Lab notebook, p. 12: CdCu<sub>2</sub>SiSe<sub>4</sub>, ML-estimated fundamental band gap = 2.0 electron-volts
Q: What is the ML-estimated energy gap of SrAg<sub>0.85</sub>Cu<sub>0.15</sub>P?
A: 0.72 eV.
By comparison, the ML-estimated coefficient of thermal conductivity of HfMgO<sub>3</sub> is 7.8 W/(m K).
Bear in mind that CuC<sub>2</sub>Br has an ML-estimated coefficient of thermal conductivity of 2.69 W/(m K).